These calculated values have been blurred a little, so none is exact

Q: What does approximate HSE06 give for an extra, interstitial H atom beside Sc in place of one Ga atom in hexagonal GaN?
A: The binding energy of the neutral pair is 0.78 eV.

Q: What does approximate HSE06 give for interstitial nitrogen beside a sulfur atom occupying an oxygen site in monoclinic HfO2 (remark: S_O–N_i(+8) may not be converged; S_O–N_i(+6) may not be converged; S_O–N_i can rearrange into a lower defect; a level of S_O–N_i may be missing)?
A: The ε(+8/+6) referenced to the valence band edge is 0.16 eV.